monolayer MoSSe (S side down) on TiSe2 / ML-r2SCAN+rVV10 / rigid work of separation: 0.3 J/m^2
single-layer SnSe on a Fe (100) electrode / ML-r2SCAN+rVV10 / rigid work of separation: 3.1 J/m^2
single-layer WSSe (S side down) on a Sb (0001) electrode / ML-r2SCAN+rVV10 / rigid work of separation: 0.2 J/m^2
single-layer GeS on a TiSe$_{2}$ electrode / ML-r2SCAN+rVV10 / rigid work of separation: 0.3 J/m^2
single-layer PtSe$_{2}$ on a NiSi$_{2}$ (111) electrode / ML-r2SCAN+rVV10 / rigid work of separation: 0.7 J/m^2
single-layer WSSe (S side down) on a Mg (10$\bar{1}$0) electrode / ML-r2SCAN+rVV10 / rigid work of separation: 0.6 J/m^2
monolayer phosphorene on V(110) / ML-r2SCAN+rVV10 / rigid work of separation: 5.7 J/m^2
single-layer GaTe on a NbC (100) electrode / ML-r2SCAN+rVV10 / rigid work of separation: 0.5 J/m^2
single-layer PtS$_{2}$ on a Ta (110) electrode / ML-r2SCAN+rVV10 / rigid work of separation: 5.4 J/m^2
monolayer antimonene on Pb(100) / ML-r2SCAN+rVV10 / rigid work of separation: 0.4 J/m^2
single-layer Sb$_{2}$Te$_{3}$ on a Td-WTe$_{2}$ electrode / ML-r2SCAN+rVV10 / rigid work of separation: 0.3 J/m^2
single-layer SnS$_{2}$ on a Cu (110) electrode / ML-r2SCAN+rVV10 / rigid work of separation: 4.4 J/m^2